Estimated by a model fitted to DFT

| compound | method | remark | work of separation [J/m²] |
|---|---|---|---|
| P63/mmc Mg(0001) on Cmcm NbB(010) | ML-estimated r2SCAN+rVV10 | - | 2.7 |
| orthorhombic Mo₂C(010) on top of orthorhombic PtGe(101) | ML-estimated r2SCAN+rVV10 | - | 3.4 |
| I4/mcm Mo5Si3(110) on Fm-3m LiI(110) | ML-estimated r2SCAN+rVV10 | this method failed a lab check: work of separation | 0.8 |
| tetragonal Ni₃P(110) on top of matlockite-type PbBrF(001) | ML-estimated r2SCAN+rVV10 | this method failed a lab check: work of separation | 0.5 |